# Output of a DFT surrogate for possibly hypothetical materials

ML-DFT-r2SCAN predicts that Na4Fe3Ge3O12F (P-43n) has a formation enthalpy of -1.96 eV per atom.
ML-DFT-r2SCAN predicts that Rh2AlSb (Pmn21) has a formation enthalpy of -0.69 eV per atom.
ML-DFT-r2SCAN gives K₃AuGe₄ (Pmmn) a formation enthalpy of -0.32 eV per atom.
ML-r²SCAN+rVV10 gives InAl7N8 (P-1) a formation enthalpy of -1.45 eV per atom.